Estimates, from a fitted model

# ML-estimated Debye θ [kelvins]; ML-estimated shear modulus [GPa]; ML-estimated average volume per atom [Å³]; ML-estimated Vickers hardness H_V [gigapascals]; ML-estimated thermal conductivity [W/(cm K)]
BaMnS2, 253 23 26 2.0 0.017
MgSr3PdO6, 443 66 13.4 8 0.023
La0.1Yb0.9Si2Pd2, 282 48 16.8 6.0 0.23
Nb3Ni4Bi4, 229 41 19.6 4.2 0.072
ZrGe3, 407 75 18.0 4.8 0.25
Gd11Pd4Sn9, 233 38 25 3.5 0.019
Y6BaP2Co4Pt2, 255 38 21 5.6 0.014
MgW0.5Pd0.75Sb, 257 40 19.7 4.5 0.078
Ta3Sb2, 231 54 20 4.4 0.062
BaTmAgTe2Se, 188 23 29 1.8 0.0076
ErSn6Co6 (No. 71), 368 73 16.9 7.0 0.12
CuKO4V (No. 62), 361 26 14.0 4.5 0.022
NaAl0.99Ga0.01Si, 376 23 21 2.4 0.042
Pr10Si9, 315 45 24 4.4 0.11
YHfGe, 282 52 22 4.5 0.11
DyMg4Cu, 301 25 22 2.6 0.30